Approximate values from a learned model for real and hypothetical materials (not calculations).

Ba0.5Ca0.5Hf0.25Sn0.75O3–KTaxNb1−xO3 (x = 0.5) heterointerface, (001) orientation, at the in-plane lattice constant of CaTiO3; an ML model of a dielectric-dependent hybrid+SOC (remark: this method failed a lab check); hole barrier from the first layer into the second: -0.35 eV
ZnO(000-1) covered by V2H; ML-r²SCAN with HSE06 band edges (remark: this method failed a lab check); electron barrier: 0.15 eV
tetragonal yttrium orthotantalate [I41/a, #88]; ML-DFT (r2SCAN) (remark: without LO-TO splitting); highest zone-center phonon frequency: 814 cm⁻¹
largely disordered PdY/a-HfO2 stack, with 7 interfacial O atoms per nm²; ML-DFT (r2SCAN) (remark: a learned potential made the glass); unrelaxed work of separation: 3.84 J/m²
Mo/a-ZrO2 stack, with 4.5 interfacial O atoms per nm²; ML-DFT (r2SCAN) (remark: a learned potential made the glass); unrelaxed work of separation: 2.97 J/m²
tetragonal InSc2Se2 [I4/mmm, #139]; ML-DFT (r2SCAN); formation energy: -1.37 eV per atom
Ga4SiO8 [C2/m], Ga and Si on each other's sites, charge: 0; ML-DFT (r2SCAN); energy to exchange two nearby atoms: -0.18 eV
tetragonal Ba4TiAs4 [P42/nmc, #137]; ML-hybrid DFT (HSE06); estimated band gap: 1.22 eV
GeTaO4 [I41md], (100) surface; ML-DFT (r2SCAN); ionization potential: 6.11 eV
crystalline Nb3AlN4/a-HfO2 stack; ML-DFT (r2SCAN) (remark: a learned potential made the glass); unrelaxed work of separation: 2.37 J/m²
HfTaO3N [P21/c]; ML-DFT (r2SCAN); hole mass: 1.59 m_e
Sr2InSbSe5 [Cmc21]; ML-r²SCAN+rVV10; hole mass: 0.62 m_e